Machine-learning estimates, not calculations

Compound; Functional; Work of separation [J/m²]
Fm-3m Pt(110) on Pnnm Pd2B(101); ML-predicted r2SCAN+rVV10; 4.1
Pnma SrCaSi(001) on P6_3/mmc GaS(0001); ML-predicted r2SCAN+rVV10; 0.8
P-4m2 HgCdTe2(100) [zincblende (110)] on R-3m CuRhO2(10-14); ML-predicted r2SCAN+rVV10; 1
P6_3/mmc Sr(0001) on P4_2/mnm TaO2(100); ML-predicted r2SCAN+rVV10; 1.5